Estimated by a model fitted to DFT

α-GaN, Sn$_{\mathrm{Ga}}$–Co$_{\mathrm{i}}$ center / ML-predicted HSE (remark: shallow levels aren't counted) / (+1/0) defect level above the top of the valence band: 3.07 eV
alpha-quartz SiO$_2$ in P3$_2$21, Sn$_{\mathrm{Si}}$–Sn$_{\mathrm{Si}}$ center / surrogate HSE / binding energy (positive means attraction) for Fermi level at the conduction band minimum: -0.32 eV
rock salt MgO, Ni$_{\mathrm{Mg}}$–Sc$_{\mathrm{Mg}}$ center / ML-HSE / binding energy (positive means attraction) for Fermi level in the middle of the gap: -0.01 eV
wurtzite AlN in P6$_3$mc, La$_{\mathrm{Al}}$–Li$_{\mathrm{Al}}$ center / surrogate HSE / binding energy (positive means attraction) for La$_{\mathrm{Al}}$[0] + Li$_{\mathrm{Al}}$[-2] ⇌ (La$_{\mathrm{Al}}$-Li$_{\mathrm{Al}}$)[-2]: 0.27 eV
rhombohedral LaAlO$_3$, N$_{\mathrm{O}}$–Sn$_{\mathrm{Al}}$ center / surrogate HSE (remark: shallow levels aren't counted) / (+2/+1) defect level above the top of the valence band: 1.13 eV
monoclinic Ga$_2$O$_3$, O$_{\mathrm{Ga}}$–Y$_{\mathrm{Ga}}$ center / surrogate HSE (remark: shallow levels aren't counted) / (-1/-2) defect level above the top of the valence band: 3.84 eV
bixbyite In2O3 in Ia-3, Hf on In's site next to Sn on In's site / estimated HSE / binding energy (positive means attraction) for neutral pair from neutral constituents: -0.34 eV
monoclinic ZrO2 in P21/c, Ag on Zr's site next to Hf on Zr's site / estimated HSE (remark: shallow levels aren't counted) / (-1/-2) defect level above the top of the valence band: 1.73 eV
corundum Al$_2$O$_3$ in R$\bar{3}$c, interstitial Sb diffusion, charge state +1 / ML-estimated r²SCAN / migration barrier: 2.01 eV
InGaZnO4 in P2/m, Mg on In's site next to Sn on Ga's site, an ordered alloy / ML-predicted HSE / binding energy (positive means attraction) for Mg$_{\mathrm{In}}$[0] + Sn$_{\mathrm{Ga}}$[+1] ⇌ (Mg$_{\mathrm{In}}$-Sn$_{\mathrm{Ga}}$)[+1]: 0.05 eV
tungstenite (WS$_2$) in P6$_3$/mmc, Cr$_{\mathrm{i}}$–Li$_{\mathrm{i}}$ center / surrogate HSE / binding energy (positive means attraction) for neutral pair from neutral constituents: 0.25 eV
monoclinic HfO$_2$ in P2$_1$/c, interstitial N diffusion, charge state +1 / ML-r²SCAN / migration barrier: 2.37 eV
rutile TiO$_2$ in P4$_2$/mnm, Ca$_{\mathrm{Ti}}$–V$_{\mathrm{O}}$ center / estimated HSE / binding energy (positive means attraction) for Fermi level in the middle of the gap: 0.37 eV
zircon (ZrSiO$_4$), Sc$_{\mathrm{Si}}$–H$_{\mathrm{i}}$ center / estimated HSE (remark: shallow levels aren't counted) / (+1/0) defect level above the top of the valence band: 0.41 eV
4H-SiC, Ga$_{\mathrm{C}}$–Mg$_{\mathrm{Si}}$ center / surrogate HSE (remark: shallow levels aren't counted) / (-1/-2) defect level below the bottom of the conduction band: 0.98 eV
tetragonal SrTiO$_3$ in I4/mcm, Te$_{\mathrm{O}}$–Co$_{\mathrm{i}}$ center / ML-HSE / binding energy (positive means attraction) for Fermi level at the host's own trapped hole's level: -1.14 eV
rutile SnO$_2$ in P4$_2$/mnm, Se$_{\mathrm{O}}$–W$_{\mathrm{Sn}}$ center / ML-HSE (remark: shallow levels aren't counted) / (+6/+4) defect level above the top of the valence band: 0 eV
cubic diamond (C), Al$_{\mathrm{C}}$–Bi$_{\mathrm{C}}$ center / ML-HSE / binding energy (positive means attraction) for Al$_{\mathrm{C}}$[-1] + Bi$_{\mathrm{C}}$[0] ⇌ (Al$_{\mathrm{C}}$-Bi$_{\mathrm{C}}$)[-1]: 0.17 eV
HfZrO$_4$ in Pc, F$_{\mathrm{O}}$–Si$_{\mathrm{Hf}}$ center, an ordered alloy / estimated HSE / binding energy (positive means attraction) for Fermi level at the host's own trapped hole's level: -0.14 eV
diamond cubic Si in Fd-3m, K on Si's site next to interstitial F / ML-estimated HSE / binding energy (positive means attraction) for neutral pair from neutral constituents: 2.21 eV
zinc blende ZnTe, F$_{\mathrm{Te}}$–Ni$_{\mathrm{i}}$ center / ML-estimated HSE / binding energy (positive means attraction) for Fermi level at the valence band maximum: -0.28 eV
rutile GeO$_2$ in P4$_2$/mnm, interstitial In diffusion, charge state +3 / ML-r²SCAN / migration barrier: 0.59 eV
B4 ZnO, Fe$_{\mathrm{Zn}}$–Ga$_{\mathrm{Zn}}$ center / estimated HSE / binding energy (positive means attraction) for Fermi level at the conduction band minimum: 0.02 eV
HfSiO$_4$ in I4$_1$/amd, Y$_{\mathrm{Hf}}$–V$_{\mathrm{O}}$ center / ML-predicted HSE / binding energy (positive means attraction) for Y$_{\mathrm{Hf}}$[-1] + V$_{\mathrm{O}}$[0] ⇌ (Y$_{\mathrm{Hf}}$-V$_{\mathrm{O}}$)[-1]: 0.12 eV
hexagonal La$_2$O$_3$, N$_{\mathrm{O}}$–Li$_{\mathrm{i}}$ center / estimated HSE (remark: shallow levels aren't counted) / (+6/+5) defect level above the top of the valence band: 1.15 eV
CaF$_2$ in Fm$\bar{3}$m, Cl$_{\mathrm{F}}$–Ni$_{\mathrm{i}}$ center / ML-predicted HSE (remark: shallow levels aren't counted) / (+2/+1) defect level above the top of the valence band: 3.69 eV
zinc-blende GaP in F-43m, Te on P's site next to interstitial Na / ML-estimated HSE (remark: shallow levels aren't counted) / (+2/0) defect level above the top of the valence band: 2.16 eV
orthorhombic YF$_3$ in Pnma, interstitial Sb diffusion, charge state +3 / surrogate r²SCAN / migration barrier: 1.7 eV
zinc blende InP in F$\bar{4}$3m, Ca$_{\mathrm{In}}$–P$_{\mathrm{In}}$ center / estimated HSE / binding energy (positive means attraction) for neutral pair from neutral constituents: 1.59 eV
zinc-blende SiGe in F-43m, Au on Ge's site next to interstitial Be, an ordered alloy / ML-predicted HSE / binding energy (positive means attraction) for Fermi level in the middle of the gap: 1.2 eV
cubic Sc$_2$O$_3$ in Ia$\bar{3}$, Ba$_{\mathrm{Sc}}$–Te$_{\mathrm{O}}$ center / ML-estimated HSE / binding energy (positive means attraction) for Ba$_{\mathrm{Sc}}$[-1] + Te$_{\mathrm{O}}$[0] ⇌ (Ba$_{\mathrm{Sc}}$-Te$_{\mathrm{O}}$)[-1]: 0.61 eV
zinc-blende GaAs in F-43m, Ta on Ga's site next to interstitial O / ML-predicted HSE (remark: shallow levels aren't counted) / (+1/0) defect level below the bottom of the conduction band: 0.46 eV